Estimates, from a fitted model

Columns: ML-estimated hardness H [GPa]; ML-estimated energy of formation [eV/at.]; ML-estimated total thermal conductivity [W/(cm K)]
AuTaZr is 4.7 -0.36 0.211
Sc2SiCo4Ir2 is 10 -0.62 0.059
TiHoB4 is 20 -0.9 0.61
Co13Ti57 is 4.0 -0.16 0.137
Ag7In4 is 1.8 -0.05 0.73
Co6Pd7 is 1.8 -0.04 0.83
AlCl2 is 1.0 -1.6 0.0255
Ni3Mn10GeO21 is 10 -1.9 0.0336
Nd0.4Ba0.6PdGe2 is 4.3 -0.75 0.101
GaHg2AgSe4 is 1.0 -0.36 0.0070
Cd0.64As3.36 is 2.8 -0.03 0.0159
Ti0.84Nb0.1125Cr2.01Mo0.0375 is 9 -0.05 0.310
Zr4HfC5 is 25 -1.1 0.302
Ta0.1V0.9C is 32 -0.56 0.264
R3 Pb0.89Fe0.07Nb1.93Ti0.11Ta0.01O6 is 4.8 -2.5 0.0133
BaSi2Au2 is 3.9 -0.48 0.248
ZrCu2 is 4.8 -0.17 0.218
RbCs3Br4 is 0.17 -2.1 0.0071
BaIn2Si2 is 3.6 -0.33 0.0354
Zn4Br6O is 1.0 -1.2 0.0103
Zr6Sb23 is 2.9 -0.41 0.074
Co2Fe3Ge3 is 6.1 -0.15 0.052
I4/mcm Mn5SiNi2 is 7.4 -0.29 0.091
Pd0.5Ni0.5O is 6.8 -1.0 0.458
Hf0.01V0.99C0.982 is 30 -0.55 0.379
CuCeSrTe3 is 1.7 -1.4 0.0103
Pm-3m MgB6 is 26 -0.16 0.236
Mn2CrSi2 is 12 -0.36 0.0474
SnHfN2 is 8 -1.0 0.069
Ta0.8Nb0.2C is 18 -0.74 0.475
Hf2.5Ni2Sn0.5 is 9 -0.58 0.130
Cu3Si is 7.7 -0.09 0.84